Estimated by a model fitted to DFT

When Fm-3m Pb(100) on F-43m BAs(110) is calculated with ML-estimated r2SCAN+rVV10 (remark: this method failed a lab check: work of separation), the interface separation energy is 0.8 J/m². When the Ti2GaC(0001)/MgB9N(0001) interface is calculated with ML-estimated r2SCAN+rVV10 (remark: this method failed a lab check: work of separation), the interface separation energy is 3.69 J/m². When the Ag2F(01-11)/AgAlTe2(110) interface is calculated with ML-estimated r2SCAN+rVV10 (remark: this method failed a lab check: work of separation), the interface separation energy is 1.15 J/m². When Fm-3m LaTe(100) on Pm-3m MgAg(110) is calculated with ML-estimated r2SCAN+rVV10, the interface separation energy is 0.96 J/m². We ran ML-estimated r2SCAN+rVV10 on the NbP(101)/hexagonal C(0001) interface and found that its interface separation energy is 0.36 J/m². We ran ML-estimated r2SCAN+rVV10 on the V(100)/ZrCoBi(110) interface (remark: this method failed a lab check: work of separation) and found that its interface separation energy is 3 J/m². When Pb(001) deposited on CaMoO4(001) (scheelite structure) is calculated with ML-estimated r2SCAN+rVV10 (remark: this method failed a lab check: a work of adhesion's change between two substrates), the work of interfacial separation per unit area is 0.35 J/m². When the Ru5Si3(110)/trigonal Si3N4(10-10) interface is calculated with ML-estimated r2SCAN+rVV10 (remark: this method failed a lab check: work of separation), the interface separation energy is 2.37 J/m². We ran ML-estimated r2SCAN+rVV10 on P63mc MgTe(10-10) on R-3c ZnCO3(10-14) and found that its interface separation energy is 0.7 J/m². We ran ML-estimated r2SCAN+rVV10 on the LuRh2(111)/TbHg(111) interface and found that its interface separation energy is 3.92 J/m². We ran ML-estimated r2SCAN+rVV10 on I4/mcm Fe2B(001) on Cmmm Ta5B6(010) and found that its interface separation energy is 7.18 J/m². When Pnma SrNbO3(010) on Pm-3m ScAl3(100) is calculated with ML-estimated r2SCAN+rVV10, the interface separation energy is 2.43 J/m².